Formula; Space group; Functional; Result
Na2LaAcO4; P2/m; ML-r²SCAN+rVV10 shifted to the HSE06 gap; optical birefringence at 589 nm 0.11
Pt5IrMnLa9; P-3m1; ML-r2SCAN; DOS(EF) 0.6 per eV per atom